A fitted model's guesses for real and hypothetical materials (not calculations)

formula	symmetry	functional	m$_{e}$* [mₑ]
tetragonal Na$_{6}$Li$_{3}$Sc$_{2}$AlF$_{18}$	No. 82	ML-r2SCAN	26.8
triclinic Tl$_{8}$Cr$_{4}$W$_{3}$F$_{21}$	No. 2	ML-r2SCAN+U	0.69
orthorhombic Ag$_{8}$SiS$_{6}$	No. 31	ML-r2SCAN	0.224
rhombohedral Be$_{6}$C$_{2}$O$_{3}$	No. 167	ML-r2SCAN	0.61
Bi5V3O15	P21	ML-HSE06 with spin-orbit coupling where it matters	3.8
rhombohedral ZrSn$_{15}$S$_{32}$	No. 166	ML-r2SCAN	0.45
triclinic Ba$_{11}$Nb$_{6}$S$_{28}$	No. 1	ML-r2SCAN+rVV10	2.11
YInSe2	Pm	ML-r2SCAN+rVV10	0.40
rhombohedral Ba$_{2}$CaNi$_{3}$F$_{12}$	No. 166	ML-r2SCAN+U	7.9
orthorhombic HfTl$_{5}$AsS$_{6}$	No. 51	ML-r2SCAN+rVV10	0.36
orthorhombic HgGa$_{2}$S$_{2}$	No. 61	ML-r2SCAN+rVV10	0.32
tetragonal Ag$_{2}$Ti$_{4}$O$_{9}$	No. 84	ML-r2SCAN	2.64
monoclinic Gd$_{6}$Lu$_{13}$Sc$_{13}$O$_{48}$	No. 5	ML-r2SCAN	2.19
AcVO3	Imma	ML-r2SCAN+U	3.2
monoclinic LiTlSO$_{4}$	No. 11	ML-r2SCAN	0.91
rhombohedral K$_{3}$TcTeO$_{8}$	No. 160	ML-r2SCAN	16.4